{"compound": "Na2Cd3S6", "space_group": "P-4m2", "method": "an ML model of an optimally tuned hybrid with spin-orbit coupling", "predicted band gap Eg [eV]": 2.5}
{"compound": "CoV2O6", "space_group": "Pbcn", "system": "(110) surface", "method": "ML-r2SCAN+rVV10", "VBM depth below vacuum [eV]": 7.2}